ML-r2SCAN gives the (010) surface of In$_3$NbS$_6$ in Imm2 a specific surface energy of 0.3 J m⁻².
ML-r2SCAN predicts that Y$_6$Ir$_2$C in P2$_1$/c has an ω$_p$ of 1.6 eV.